ML estimates for real and hypothetical materials (not first-principles results):

At the ML-DFT (r2SCAN) level, Zn3AsPO8 (R-3m) (at 300 K) shows a lattice contribution to the thermal conductivity of 2.25 W/(m·K). According to ML-DFT (r2SCAN), CsSbAs (I-4) (at 300 K) has a lattice contribution to the thermal conductivity of 0.42 W/(m·K). At the ML-DFT (r2SCAN) level, Cs3(B12H12)I (R-3m) (at 300 K) shows a lattice contribution to the thermal conductivity of 0.70 W/(m·K). According to ML-r2SCAN+rVV10, Rb2Se2 (Immm) (at 300 K) has a lattice contribution to the thermal conductivity of 1.02 W/(m·K). At the ML-r2SCAN+rVV10 level, Mg6Bi2AsP (P2/c) (at 300 K) shows a lattice contribution to the thermal conductivity of 1.17 W/(m·K). According to ML-DFT (r2SCAN), C13H14BrNO4 (C2) (at 300 K) has a lattice contribution to the thermal conductivity of 1.23 W/(m·K). According to ML-DFT (r2SCAN), CsBO2 (C2/c) (at 300 K) has a lattice contribution to the thermal conductivity of 0.96 W/(m·K). At the ML-DFT (r2SCAN) level, Zr3Pd4Bi2Sb2 (I-42m) (at 300 K) shows a lattice contribution to the thermal conductivity of 6.2 W/(m·K). At the ML-r2SCAN+U level, Tl2MnU3O11 (Cc) (at 300 K) shows a lattice contribution to the thermal conductivity of 0.97 W/(m·K). At the ML-r2SCAN+rVV10 level, caesium oxide (Cs2O) (Fm-3m) (at 300 K) shows a lattice contribution to the thermal conductivity of 1.62 W/(m·K). At the ML-DFT (r2SCAN) level, Hf2N2S (P63/mmc) (at 300 K) shows a lattice contribution to the thermal conductivity of 18.2 W/(m·K). At the ML-r2SCAN+rVV10 level, Ca5Y3C8F9 (Cm) (at 300 K) shows a lattice contribution to the thermal conductivity of 3.24 W/(m·K). At the ML-DFT (r2SCAN) level, Ba2Ca2CuP3 (P63/mmc) (at 300 K) shows a lattice contribution to the thermal conductivity of 2.40 W/(m·K). At the ML-r2SCAN+U level, PbFeV5O11 (Cmc21) (at 300 K) shows a lattice contribution to the thermal conductivity of 2.77 W/(m·K). At the ML-DFT (r2SCAN) level, zinc phosphide (Zn3P2) (Ia-3) (at 300 K) shows a lattice contribution to the thermal conductivity of 1.42 W/(m·K). According to ML-DFT (r2SCAN), In2SiO3 (Cmc21) (at 300 K) has a lattice contribution to the thermal conductivity of 1.56 W/(m·K).